Approximate values from a learned model for known or invented materials.

* Hf3Mg2Zr6Co4 (space group Pnma): ML-GGA-PBEsol electrical resistivity at 300 K 154 micro-ohm cm
* ThNi (space group Cmcm): ML-r²SCAN electrical resistivity at 300 K 21.5 micro-ohm cm
* Er2Ni2Al (space group Immm): ML-r²SCAN electrical resistivity at 300 K 25.2 micro-ohm cm
* Zr3NbRu2 (space group P4/mmm): ML-r²SCAN electrical resistivity at 300 K 16.1 micro-ohm cm
* SrPt2AuSi (space group P4mm): ML-GGA-PBEsol electrical resistivity at 300 K 15.7 micro-ohm cm
* Sr2Co12As7 (space group P-6): ML-GGA-PBEsol electrical resistivity at 300 K 136 micro-ohm cm
* V2Co9Al (space group P4/mmm): ML-GGA-PBEsol electrical resistivity at 300 K 34.0 micro-ohm cm
* Ru3Al (space group Fm-3m): ML-GGA-PBEsol electrical resistivity at 300 K 18.9 micro-ohm cm